These calculated values have been blurred a little, so none is exact

approximate hybrid DFT (HSE06) run on monoclinic zirconia [P21/c, #14], substitutional germanium impurity at the zirconium site neighboring a substitutional tantalum impurity at the zirconium site finished: association energy for Ge_{Zr}^× + Ta_{Zr}^• ⇌ (Ge_{Zr}-Ta_{Zr})^• (positive = bound) = 0.44 eV